Formula  Space group  Case  Functional  Remark  Result
amorphous Sn–Zn–Ge–Si–O (15.9 at.% Sn, 10.7 at.% Zn, 6.6 at.% Ge, 3.7 at.% Si and 63.1 at.% O)  -  -  ML-DFT-r2SCAN  a learned potential made the glass  static dielectric constant 12.1
As2Mg9Sb4  C2/m  -  ML-HSE06+D3  -  predicted band-gap energy 1.17 eV
BaCu9Zn4  I23  (110) surface  ML-DFT-r2SCAN  -  surface formation energy 1.11 J m⁻²
amorphous La48Si42Ti10 oxide  -  -  ML-DFT-r2SCAN  a learned potential made the glass  ΔEf -3.38 eV per atom
Tl(0001) on MgWO4(010) (wolframite structure)  -  -  ML-r2SCAN+rVV10  this method failed a lab check  work of interfacial separation per unit area 0.40 J m⁻²
Cd2MgRb2STe3  C2  temperature: 300  ML-DFT-r2SCAN  -  Tr(κL)/3 of the isotopically pure material at 300 K (BTE, r2SCAN functional) 0.48 W/mK
Be2Cl5Cs  C2  -  ML-r2SCAN+rVV10  -  ΔHf -1.90 eV per atom
AlFeOsTa  F-43m  -  ML-DFT-r2SCAN  -  predicted band-gap energy 0.43 eV
HfMgIn5P2  P4/mmm  -  ML-DFT-r2SCAN  -  bulk modulus 56 GPa
rhombohedral Ga7Te10(01-12)/antiperovskite K3AuO(110) interface, fit 2  -  -  ML-r2SCAN+rVV10  this method failed a lab check  interface separation energy 0.86 J m⁻²
C8Ga9Sc2Zn3  P-43n  -  ML-DFT-r2SCAN  -  bulk resistivity at room temperature 41.1 μΩ cm
Al10O16Zn  R3m  Mg replacing Al (MgAl), growth conditions most conducive to defect formation  ML-r2SCAN with HSE06 band edges  further charges may be stable  defect formation energy with EF halfway between the VBM and CBM -0.47 eV
1L-PdS2 in contact with Fe(110)  -  -  ML-r2SCAN+rVV10  -  unrelaxed work of adhesion 3.27 J m⁻²
Ba2Ca2Ir  Cmmm  -  ML-DFT-r2SCAN  -  bulk resistivity at room temperature 39.6 μΩ cm
TiV2Te  P4/nmm  -  ML-DFT-r2SCAN  -  ΔHf -0.30 eV per atom
AgAlCd2Te4  I-42m  Sr replacing Ag (SrAg), growth conditions most conducive to defect formation  ML-r2SCAN+rVV10 with HSE06 band edges  further charges may be stable  defect formation energy with EF halfway between the VBM and CBM 1.57 eV
interface of InxGa1−xSb (x = 0.3125) with In0.9375Ga0.0625As0.8125Sb0.1875 on InAs(001)  -  -  ML-HSE06 + spin-orbit coupling  this method failed a lab check  VBO (In0.3125Ga0.6875Sb − In0.9375Ga0.0625As0.8125Sb0.1875) 0.52 eV
SbSe3Y3  I4_132  -  ML-r2SCAN+rVV10  -  hole eff. mass 0.55 m0
C6Mn3O3P8  P-6  -  ML-r2SCAN+U+rVV10  -  ΔHf -0.36 eV per atom
Ba2K5S6Y (010)  C2/m  from the bulk band edges  ML-DFT-HSE06  -  ionisation energy 4.43 eV
amorphous Al–Hf–Si–O (21.8 at.% Al, 8.9 at.% Hf, 6.3 at.% Si and 63 at.% O)  -  -  ML-r2SCAN with HSE06's shift  a learned potential made the glass; this method failed a lab check  predicted Tauc band gap 6.00 eV
amorphous In–Zr–Sn–O (19 at.% In, 9.1 at.% Zr, 8.4 at.% Sn and 63.5 at.% O)  -  -  ML-DFT-r2SCAN  a learned potential made the glass  static dielectric constant 17.4
CdC4O4·2H2O  C2/c  -  ML-DFT-r2SCAN  -  electron band mass 4.5 m0
Ba2Co2O5  P2/c  -  ML-r2SCAN+U  -  electron band mass 19.7 m0